# A fitted model's guesses for possibly hypothetical materials (not calculations)

* tetragonal CaNiIrGa2 (No. 119): ML-r2SCAN elastic modulus c11 153 GPa
* monoclinic Ca3TaO6 (No. 14): ML-r2SCAN elastic modulus c11 198 GPa
* ZrAgSn (F-43m): ML-r2SCAN elastic modulus c11 126 GPa
* tetragonal Sc10Rh2Au3N3O2 (No. 99): ML-r2SCAN elastic modulus c11 249 GPa